## Pu6HfTe2Ru3O24 in P-1
ML-r2SCAN+rVV10 results
compression modulus: 131 GPa

## HgCu2 in Fd-3m, pair of Cu_Hg and Hg_Cu antisite defects, charge: 0
ML-r²SCAN results
formation energy of a close antisite pair: 0.77 eV

## gold in P6_3/mmc, Ge at infinite dilution
ML-r²SCAN results
E_sol relative to the pure solute element: 0.58 eV

## Na8MgZnO6 in P1
ML-r²SCAN results
static k value: 8.2